Machine-learning estimates, not calculations

## Pm-3m TbMg(100)/P4/mmm SrNb4O6(001)
ML-predicted r2SCAN+rVV10 results
work of separation: 2.47 J/m²

## Fm-3m ZrB12(110) on Pm-3m ThTe(110)
ML-predicted r2SCAN+rVV10 results
work of separation: 3.41 J/m²

## P42/mmc PtS(100) on Pnma LaAsTe(101)
ML-predicted r2SCAN+rVV10 results
work of separation: 1.43 J/m²

## P4/mbm Hf3Si2(110)/Fd-3m Bi2Ir2O7(110)
ML-predicted r2SCAN+rVV10 results
work of separation: 6.36 J/m²

## Pm-3m Sr3SnO(100)/Pnma IrGe(001)
ML-predicted r2SCAN+rVV10 results
work of separation: 2.02 J/m²

## R-3m Sb2Te2Se(0001) on P21/c XeF3(10-1)
ML-predicted r2SCAN+rVV10 results
work of separation: 0.2 J/m²

## Pm-3n V3Ge(100)/Pmn21 WTe2(001)
ML-predicted r2SCAN+rVV10 results
work of separation: 1.36 J/m²

## Pm-3m NdZn(100)/Fm-3m Pb(100)
ML-predicted r2SCAN+rVV10 results
work of separation: 2.05 J/m²